Machine-learning estimates, not calculations

- zinc-blende ZnSe, Y_Zn-H_i complex: estimated HSE06 Fermi-level-dependent binding energy at the valence band's top -0.22 eV
- zinc-blende GaAs, Fe occupying one Ga site next to Ta on the Ga sublattice: ML-estimated HSE06 (remark: shallow levels aren't counted) ε(0/-1) referenced to the valence band edge 1.24 eV
- α-Al2O3, C_O substitutional defect and substitutional In on the Al site side by side: ML-predicted HSE06 complex binding energy with E_F at the valence band's top -0.1 eV
- C [Fd-3m], Ga migration by the vacancy mechanism, diamond-cubic, on C's site, paired with a vacancy of C, charge +1: ML-predicted HSE06 rate-limiting migration barrier 9.61 eV
- BeO [P63mc], Fe migration by the vacancy mechanism, wurtzite, on Be's site, paired with a vacancy of Be, charge -4: ML-predicted HSE06 migration enthalpy 1.91 eV
- zinc-blende AlAs [F-43m], one F atom in place of a host As atom and substitutional O on the As site on neighbouring sites: ML-HSE06 complex binding energy with E_F at mid-gap 0.98 eV
- 4H-SiC, F_Si-Se_C pair: surrogate HSE06 complex binding energy for total charge 0 3.88 eV
- β-Ga2O3, one Li atom in place of a host Ga atom and an interstitial Cu atom side by side: ML-predicted HSE06 complex binding energy for total charge -1 1.75 eV
- zinc-blende GaP [F-43m], nearest-neighbour configuration of one Cd atom in place of a host Ga atom and Na at a site normally held by Ga: ML-HSE06 neutral complex dissociation energy 0.44 eV
- hafnon (HfSiO4), nearest-neighbour pair of a single La atom replacing Hf and P on the Hf sublattice: ML-estimated HSE06 E_B (neutral) 5.07 eV
- α-quartz SiO2, first-neighbour pair formed by an interstitial K atom and As on the Si sublattice: surrogate HSE06 (remark: shallow levels aren't counted) transition level above valence band (+2/+1) 2.9 eV
- bulk hexagonal BN, Si_B-Ti_B complex: ML-estimated HSE06 binding energy (attraction positive) for Si_B(+1) + Ti_B(+1) → Si_B–Ti_B(+2) -0.61 eV